Machine-learning estimates, not calculations

Compound & Space group & System & Theory & Result \\
\hline
wurtzite AlN & - & Ga_N-Cr_i pair & estimated HSE06 & fixed-charge binding energy for Ga_N(+4) + Cr_i(+2) → Ga_N–Cr_i(+6) -1.9 eV \\
θ-Al2O3 & C2/m & Ta-on-Al substitution immediately neighbouring the N-on-O substitution & ML-estimated HSE06 & binding energy (positive if they attract) (N_O(-1) + Ta_Al(+2) → N_O–Ta_Al(+1)) 2.09 eV \\
Si2N2O & Cmc21 & Cl on N's site next to interstitial vanadium (V, which isn't a vacancy) & ML-predicted HSE06 & pairing energy (positive if bound) for neutral pair from neutral constituents 1.17 eV \\
rutile SnO2 & - & Lu occupying one Sn site paired with the Nb_Sn substitutional defect at nearest-neighbour distance & ML-estimated HSE06 & Fermi-level-dependent binding energy at the conduction band's bottom 0.76 eV \\
polar orthorhombic HfO2 & - & Cu interstitial paired with an O_i interstitial & surrogate HSE06 & binding energy when E_F lies at the conduction band's bottom 0.05 eV \\
CuAu-I ordered InGaAs2 & P-4m2 & first-neighbour pair formed by Ca substituting for In and the Li_Ga substitutional defect, an ordered alloy & ML-estimated HSE06 & binding energy when E_F lies at the valence band's top 0.29 eV \\
zinc-blende GaAs & F-43m & O on As's site next to interstitial F & ML-estimated HSE06 & binding energy (positive if they attract) (between neutral defects) 2.27 eV \\
bixbyite In2O3 & - & N substituting for O beside B substituting for In & surrogate HSE06 & charge-conserving binding energy for B_In(0) + N_O(0) → B_In–N_O(0) 0.59 eV \\
α-quartz GeO2 & - & P_Ge substitution next to S in place of one O atom & surrogate HSE06 & complex binding energy with E_F at the conduction band's bottom 1.05 eV \\
beta-Ga2O3 & C2/m & substitutional Te on the O site and one Ti atom in place of a host Ga atom side by side & estimated HSE06 & neutral binding energy 0.02 eV \\
α-quartz SiO2 & P3221 & complex of the silicon vacancy and a carbon interstitial & ML-estimated HSE06 & pair binding energy at total charge -1 6.3 eV \\
4H-SiC & P63mc & first-neighbour pair formed by Se substituting for Si and the B-on-C substitution & ML-HSE06 & energy lowering upon pairing, B_C(-1) + Se_Si(+1) → B_C–Se_Si(0) 1.52 eV \\